Estimates for ideal, clean interfaces

| Compound | Functional | Remark | Result |
|---|---|---|---|
| Pb(111) on In2O3(0001) (corundum structure) | estimated r²SCAN+rVV10 | this method failed a lab check: a work of adhesion's change between two substrates | interface separation energy 1 J m⁻² |
| Pnnm PtGe2(101) on Fm-3m Mg2Ge(110) | estimated r²SCAN+rVV10 | this method failed a lab check: work of separation | work of separation per unit area 1.8 J m⁻² |
| Fm-3m LaSe(100) on Pa-3 RuTe2(100) | estimated r²SCAN+rVV10 | this method failed a lab check: work of separation | work of separation per unit area 1.3 J m⁻² |
| Pnnm OsP2(001) on P63/mmc ScAl3C3(0001) | estimated r²SCAN+rVV10 | - | work of separation per unit area 1.9 J m⁻² |